Estimated by a model fitted to DFT

CoGa (110) [Pm-3m] on top of ZrRu (111) [Pm-3m] was studied in ML-estimated r2SCAN+rVV10, where its ideal work of separation (W_sep) equals 3.92 J/m².